Surrogate-model predictions

diamond cubic Si in Fd-3m, K atom at an interstitial site next to interstitial Li | estimated HSE06 | binding energy with pair and constituents neutral: -0.27 eV
hexagonal La2O3, single Na interstitial adjacent to B occupying one La site | ML-HSE06 | fixed-charge binding energy for B_La(-2) + Na_i(+1) → B_La–Na_i(-1): 1.03 eV
polar orthorhombic HfO2, La_Hf-Ni_i complex | estimated HSE06 | fixed-charge binding energy for La_Hf(-1) + Ni_i(+3) → La_Hf–Ni_i(+2): 0.82 eV
wurtzite ZnO in P63mc, Ag on Zn's site next to Nb on Zn's site | ML-predicted HSE06 | stabilization energy of the pair in Ag_Zn(-1) + Nb_Zn(+1) → Ag_Zn–Nb_Zn(0): 0.66 eV
rutile GeO2, I on O's site next to Zr on Ge's site | surrogate HSE06 | binding energy evaluated at the conduction band's bottom: 0.09 eV
θ-Al2O3 in C2/m, Cd at a site normally held by Al directly beside the Cu_i defect | ML-predicted HSE06 | fixed-charge binding energy for Cd_Al(-1) + Cu_i(-1) → Cd_Al–Cu_i(-2): 0.2 eV
anatase TiO2 in I41/amd, Mn at an interstitial site next to an extra F atom between lattice sites | estimated HSE06 | binding energy associated with F_i(-1) + Mn_i(+2) → F_i–Mn_i(+1): 0.42 eV
zinc-blende SiGe, Sn on Ge's site next to interstitial O, an ordered alloy | ML-predicted HSE06 | energy released by the reaction Sn_Ge(0) + O_i(0) → Sn_Ge–O_i(0): 0.02 eV